Eu₂BiF [P2₁/c], Sn_Bi by ML-r²SCAN+rVV10 with HSE06 band edges (remark: further charges may be stable) → acceptor ionization energy (0/1−) 0.5 eV
Ca₂CuF₆ [P4₂/mnm] by ML-r2SCAN → hole effective mass 28 m_e